Wherever a method is named below, the value is a machine-learned estimate of what it would give, not a calculation or measurement. Some random noise has been added.

Within estimated DFT-HSE06, the pairing energy for neutral defects (positive = bound) for Mo_i-Co_i in Si-I comes to 1.7 eV.
The predicted E_bind (neutral pair from neutral constituents, positive = bound) for an aluminum interstitial defect neighboring a zinc interstitial defect in α-Ge, using estimated DFT-HSE06, is about 0.80 eV.
This section concerns an extra Co atom between lattice sites trapped by a single S4V defect in germanium (remark: all defects neutral), whose binding energy of the added interstitial in estimated DFT-HSE06 is 1.68 eV.
The entry for the Nbᵢ–Niᵢ complex in α-germanium records the estimated DFT-HSE06 binding energy of the complex (neutral pair from neutral constituents, positive means attraction) as 1.2 eV.
For the binding energy (positive if they attract) (between neutral defects) of a nearest-neighbor Al(Ge)–S(i) pair in zinc-blende Si0.5Ge0.5 (F-43m, #216, ordered alloy structure), estimated DFT-HSE06 yields 0.92 eV.
Here the sequential binding energy (energy with which the preformed neutral cluster holds one further neutral interstitial) for one C atom in an interstitial position trapped by a monovacancy with three Al substituted in its first shell in Si-I is given by estimated DFT-HSE06 as 5.3 eV.
For the B interstitial next to the Ta interstitial (B_i–Ta_i) in zinc-blende Si0.5Ge0.5 (an ordered alloy), estimated DFT-HSE06 gives the pairing energy (neutral defects, energy cost of separating the pair) as 2.1 eV.
The estimated DFT-HSE06 value of the binding energy of the complex for neutral pair from neutral constituents (positive means attraction) for a defect pair of a Sb atom occupying a Ge lattice site and interstitial Zr in zinc-blende SiGe (F-43m, chemically ordered alloy) is about 0.6 eV.
